crystal, symmetry, system, theory, result
Pmmn Cu3Sn(100) on Pbcn MgNb2O6(010), -, -, ML-r2SCAN+rVV10, shortest distance across the interface 2.1 Å
Y4Zr3O12, P-1, (111) surface, ML-DFT-r2SCAN, ESS − EV (filled surface states) 0.31 eV
Ti3Zn, Cmcm, -, ML-DFT-r2SCAN, Debye characteristic temperature 394 K
VZrTe4, "P2/m, No. 10", -, ML-r2SCAN+rVV10, smallest intraband plasma frequency 1.3 eV
CsBaPO4, P2, -, ML-DFT-r2SCAN, electron-polaron mass m_pol 1.1 m0
W17TiO36, "P-6m2, No. 187", -, ML-vdW-DF3-opt2, magnetic moment per atom 0.00 μ_B/atom
AuAgNi5Sc2Mg15, "P4mm, No. 99", -, ML-DFT-r2SCAN, crystal density 4.1 g/cm³
C18H20N4, "P-1, No. 2", -, ML-DFT-r2SCAN, F_vib(50 K) 208 meV/atom
Pt4Zr3, "R-3, No. 148", -, ML-DFT-r2SCAN, longitudinal speed of sound 4.1 km s⁻¹
AgGaCdO3, "P21/m, No. 11", -, ML-DFT-r2SCAN, αe 0.9
Ta2ZrBaO8, "P-3m1, No. 164", -, ML-DFT-r2SCAN, Poisson coefficient 0.34
Zr2LaF11, "Ibam, No. 72", -, ML-DFT-r2SCAN, volume per atom 16 Å³/atom
TiSc3B7, "Cmcm, No. 63", -, ML-DFT-r2SCAN, worst-axis ρ0λ 35 ×10⁻¹⁶ Ω m²
Ni9Ti2Sc, "R-3m, No. 166", -, ML-DFT-r2SCAN, imaginary dielectric function ε2 (interband only) at 2 eV 31
IrNiCu2, "P4/mmm, No. 123", -, ML-DFT-r2SCAN, imaginary dielectric function ε2 (interband only) at 5 eV 5.5
InYCO, "P63mc, No. 186", -, ML-DFT-r2SCAN, average longitudinal optical (LO) phonon energy 61 meV
La3BaSb4, "Pm-3m, No. 221", -, ML-r2SCAN+rVV10, free-carrier plasma energy without interband screening 2.6 eV
Ba2FeTe4, "Pm, No. 6", -, ML-r2SCAN+rVV10, largest on-site spin moment (sphere-integrated) 3.3 μ_B
Y12Rh4Hf, "Im-3, No. 204", -, ML-DFT-r2SCAN, g(EF) 0.9 per eV per atom
Np3CaS4, "I4/mmm, No. 139", -, ML-DFT-r2SCAN, Young modulus 115 GPa
ZnIrLaAs2, "P4/nmm, No. 129", -, ML-DFT-r2SCAN, 12 component of the elastic stiffness tensor in Voigt notation 80 GPa
Ta3PaP4O20, "Cm, No. 8", -, ML-DFT-r2SCAN, atomization energy per atom 6.5 eV per atom
MgP2O6, "P-4, No. 81", -, ML-r2SCAN with spin–orbit coupling, band gap Eg including spin-orbit coupling (r2SCAN) 6.6 eV
Ta2MgF12, "C2, No. 5", -, ML-r2SCAN+rVV10, F_vib(200 K) 42 meV/atom
Sr4Te3S, P2/c, -, ML-r2SCAN+rVV10 and r2SCAN, intensity of the strongest infrared line 342 km/mol
ordered Mg0.5Zn0.5TcN3, "C2/c, No. 15", -, ML-DFT-r2SCAN, density of states effective mass of holes 3.9 m0
NiW2O7, P21, -, ML-r2SCAN+U, energy advantage of parallel spin alignment over the best alternative arrangement -4 meV per magnetic atom
Sc2BaSe4, "Cmcm, No. 63", -, ML-DFT-HSE06, predicted band gap with SOC 1.3 eV
IrNi4Ga3CN2, "P-6m2, No. 187", -, ML-DFT-r2SCAN, Poisson coefficient 0.33
KGa3As2Se2, P-4m2, -, ML-DFT-r2SCAN, F_vib(200 K) 2 meV/atom
RhNi3CaSi, "P6/mmm, No. 191", -, ML-DFT-r2SCAN, imaginary dielectric function ε2 (interband only) at 1.5 eV 25
Hf4CuZn, P4/mmm, -, ML-DFT-r2SCAN, minimum reflectance of the dip 49 %